ML estimates for materials that may not exist (not simulated directly)

Calculations on the (100) facet of magnesium chloride (MgCl₂) [Fd3̄m, cubic] with ML-r2SCAN yield a valence band maximum below the vacuum level of 7.9 eV.
Calculations on the (101) facet of calcium magnesium silicide (CaMgSi) [Pnma, orthorhombic] with ML-r2SCAN yield a valence band maximum below the vacuum level of 2.8 eV.
Calculations on the (001) facet of Mg₇Fe₂Ni₂O₁₂ [Imma, orthorhombic] with ML-r2SCAN yield a valence band maximum below the vacuum level of 4.7 eV.
With ML-r2SCAN, we obtain for the (116) facet of Rb₃InSn₄Br₁₃ [I4mm, tetragonal] a valence band maximum below the vacuum level of 5.5 eV.
With ML-r2SCAN, we obtain for the (213̄4) facet of Rb₄NaZnP₄ [R3̄m, rhombohedral] a valence band maximum below the vacuum level of 2.0 eV.
Calculations on the (12̄0) facet of Ba₂AgScO₄ [P1, triclinic] with ML-r2SCAN yield a valence band maximum below the vacuum level of 4.0 eV.
Calculations on the (102) facet of K₂Na₂SeS [P4mm, tetragonal] with ML-r2SCAN yield a valence band maximum below the vacuum level of 3.5 eV.
Calculations on the (011) facet of ZrNbO₃ [Imm2, orthorhombic] with ML-r2SCAN yield a valence band maximum below the vacuum level of 3.8 eV.
With ML-r2SCAN+rVV10, we obtain for the (110) facet of AgHg₂BTe₄ [Pmn2₁, orthorhombic] a valence band maximum below the vacuum level of 5.1 eV.
With ML-r2SCAN, we obtain for the (010) facet of Li₄MgN₃H₃ [Imm2, orthorhombic] a valence band maximum below the vacuum level of 3.6 eV.
With ML-r2SCAN, we obtain for the (011) surface of YSbO4 [P21212] a valence band maximum below the vacuum level of 6.5 eV.
With ML-r2SCAN+rVV10, we obtain for the (210) facet of K₂Sn₂Se₅ [C2/c, monoclinic] a valence band maximum below the vacuum level of 5.3 eV.
Calculations on the (101) facet of KRb₂VO₄ [I4̄2m, tetragonal] with ML-r2SCAN yield a valence band maximum below the vacuum level of 4.2 eV.
With ML-r2SCAN, we obtain for the (112̄) facet of Na₂CdS₂ [P1, triclinic] a valence band maximum below the vacuum level of 4.8 eV.
With ML-r2SCAN, we obtain for the (112̄0) facet of calcium orthogermanate (Ca₂GeO₄) [P3̄m1, trigonal] a valence band maximum below the vacuum level of 4.5 eV.
With ML-r2SCAN+rVV10, we obtain for the (101̄4) facet of KBaN [P6₃/mmc, hexagonal] a valence band maximum below the vacuum level of 1.7 eV.
Calculations on the (110) surface of SnMnTe4O10 [P42/nbc] with ML-r2SCAN+U yield a valence band maximum below the vacuum level of 5.3 eV.
With ML-r2SCAN+U, we obtain for the (011̄1) facet of Fe₂As₃O₁₀ [P3m1, trigonal] a valence band maximum below the vacuum level of 6.8 eV.
With ML-r2SCAN, we obtain for the (112) facet of Rb₂HgS [P4/mmm, tetragonal] a valence band maximum below the vacuum level of 3.2 eV.
With ML-r2SCAN, we obtain for the (0001) facet of FrBiS₃ [R3̄, rhombohedral] a valence band maximum below the vacuum level of 3.9 eV.
With ML-r2SCAN, we obtain for the (001) surface of Cu4HfS4 [I-42m] a valence band maximum below the vacuum level of 5.7 eV.
With ML-r2SCAN, we obtain for the (110) facet of Rb₂Mg₃HgPt₄S₁₀ [C2/c, monoclinic] a valence band maximum below the vacuum level of 4.5 eV.
Calculations on the (111̄) facet of Rb₆I₅Br [C2/m, monoclinic] with ML-r2SCAN+rVV10 yield a valence band maximum below the vacuum level of 5.7 eV.
Calculations on the (001) facet of AgHg₂SbS₄ [P4̄2m, tetragonal] with ML-r2SCAN+rVV10 yield a valence band maximum below the vacuum level of 5.4 eV.
With ML-r2SCAN, we obtain for the (111) facet of BaCa₂Sc₆Te₆S₆ [P1̄, triclinic] a valence band maximum below the vacuum level of 5.2 eV.
With ML-r2SCAN, we obtain for the (110) facet of LiAg₃Mo₂O₈ [P2₁/c, monoclinic] a valence band maximum below the vacuum level of 6.3 eV.
Calculations on the (001) facet of SrCuGaTeO₆ [P1̄, triclinic] with ML-r2SCAN yield a valence band maximum below the vacuum level of 4.3 eV.
Calculations on the (010) facet of Ca₂LaMoO₅N [Cmc2₁, orthorhombic] with ML-r2SCAN yield a valence band maximum below the vacuum level of 5.9 eV.
With ML-r2SCAN+rVV10, we obtain for the (010) facet of ZnInSbTe [Cc, monoclinic] a valence band maximum below the vacuum level of 5.0 eV.
Calculations on the (120) surface of SiGeSe4 [Pc] with ML-r2SCAN+rVV10 yield a valence band maximum below the vacuum level of 5.8 eV.
With ML-r2SCAN+U, we obtain for the (103̄) facet of HfCr₂GeTe₂O₁₂ [P2₁/c, monoclinic] a valence band maximum below the vacuum level of 6.1 eV.
With ML-r2SCAN+rVV10, we obtain for the (0001) facet of Ag₄Hf₅O₁₂ [P6₃/mmc, hexagonal] a valence band maximum below the vacuum level of 5.3 eV.